Properties predicted by machine learning:

Task: estimate the ML-r²SCAN result for CoLa$_{2}$Si$_{2}$ [C2/m].
Answer: bare plasma frequency ω$_{pl}$ 1.62 eV